Approximate values from a learned model for materials that may not exist (not first-principles results)

[ML-r2SCAN+rVV10] glassy Al-Si-O-N (cation ratio Al:Si = 59:41, N/(N+O) = 0.05) (remark: a learned potential made the glass): formation energy per atom (E_form) = -2.97 eV/atom
[ML-r²SCAN] trigonal CuAl2SiBS7 (P31, #144), neutral sulfur-site vacancy (V_S), S-rich: formation energy E_f = 2.67 eV
[ML-r2SCAN+rVV10] Ti(0001)/monolayer PtTe2: work of separation without relaxation = 2.27 J m⁻²
[ML-r2SCAN+rVV10] Tl(10-10)/monolayer SnSe2: work of separation without relaxation = 0.69 J m⁻²